{"compound": "Cd in Rh at 900 K", "method": "ML-r2SCAN meta-GGA", "grain boundary segregation free energy [eV]": -0.58}
{"compound": "(10-3) monoclinic V2BaTeO8 surface", "space_group": "No. 12", "system": "from the bulk band edges", "method": "ML-r2SCAN+rVV10", "ionization potential [eV]": 6.48}
{"compound": "CdMgO2", "space_group": "Pmn21", "method": "ML-r2SCAN meta-GGA", "electron band mass [m_e]": 0.254}
{"compound": "(011) orthorhombic Pt2HoSi surface", "space_group": "No. 62", "method": "ML-r2SCAN meta-GGA", "surface formation energy [J/m2]": 1.54}
{"compound": "ZnO/Mg0.0625Cd0.1875Zn0.75O on In0.125Ga0.875N(0001)", "method": "ML-HSE06 + spin-orbit coupling", "remark": "this method failed a lab check", "barrier height for electrons going from the first layer to the second layer [eV]": -0.35}
{"compound": "CaMg3Sc2Ga5Cu6", "space_group": "Pm", "method": "ML-r2SCAN meta-GGA", "bulk modulus B [GPa]": 84}
{"compound": "orthorhombic SnI2", "space_group": "No. 62", "system": "interstitial I diffusion, ion charge: -1, path: the easiest", "method": "ML-HSE06 on a learned potential's paths", "migration barrier [eV]": 0.16}
{"compound": "SrNi on amorphous HfO2", "method": "ML-r2SCAN meta-GGA", "remark": "a learned potential made the glass; this method failed a lab check", "metal gate effective work function [eV]": 3.29}
{"compound": "MnRuIn6", "space_group": "Fm-3m", "system": "(110) surface", "method": "ML-r2SCAN meta-GGA", "surface formation energy [J/m2]": 0.87}
{"compound": "(21-30) hexagonal InSb surface", "space_group": "No. 186", "method": "ML-r2SCAN meta-GGA", "work function Φ [eV]": 4.37}
{"compound": "(110) cubic W3Si surface", "space_group": "No. 223", "method": "ML-r2SCAN meta-GGA", "surface formation energy [J/m2]": 2.82}
{"compound": "glassy La0.53Al0.32Si0.15O1.57", "method": "an ML model of a learned potential", "volumetric mass density [g/cm³]": 4.85}